Surrogate-model predictions

Q: What does ML-estimated HSE06 give for mobile interstitial In, q = +3 in HfO2 (monoclinic)?
A: The rate-limiting migration barrier is 2.38 eV.